Estimates, from a fitted model

For each compound: ML-estimated zero-frequency dielectric constant; ML-estimated fundamental band gap [eV]; ML-estimated thermal conductivity k [W/(cm K)]
PtGe3O8 is 12.7 2.8 0.150
Ca4Ta2O9 is 15.0 4.8 0.0370
Mg0.92Zn0.08V2O6 is 11.4 2.4 0.0387
Ca2PtO4 is 11.5 2.1 0.0423
Ba1.7Sr0.3LaSbO6 is 20.0 4.2 0.0167
Cd0.49Pb0.51F2 is 17.4 5.8 0.0118
Na1.1Ag0.9MoO4 is 7.9 3.4 0.0123
Ho6Ta4Pt3O25 is 17.7 2.6 0.0209
NiSc2S4 is 15.7 1.2 0.0264
ErZrTaGa6O15 is 20.9 4.7 0.0227
CaK2Ta2O7 is 36.7 4.0 0.0213
TlB3Br10 is 5.6 4.0 0.0061
YbMoS4Cl [No. 2] is 10.8 1.6 0.0171
Li2.1Na0.9SbB0.059O4.089 is 10.3 4.3 0.0270
Y2IrSrO6 is 16.0 0.8 0.0275
Br6Pd4Se is 8.1 1.4 0.0144